Machine-learning estimates, not calculations

TiRu(100)/CuInS2(110) junction / ML-r²SCAN+rVV10 (remark: this method failed a lab check: work of separation) / work of separation 2.56 J/m²
ScPt(110)/BAsO4(100) junction / ML-r²SCAN+rVV10 (remark: this method failed a lab check: work of separation) / work of separation 2.8 J/m²
Ta5N6(10-10)/Hf3Te2(001) junction / ML-r²SCAN+rVV10 / work of separation 1.2 J/m²
Au(001) on ZrO2(001) (baddeleyite structure) / ML-r²SCAN+rVV10 (remark: this method failed a lab check: a work of adhesion's change between two substrates) / work of separation 0.86 J/m²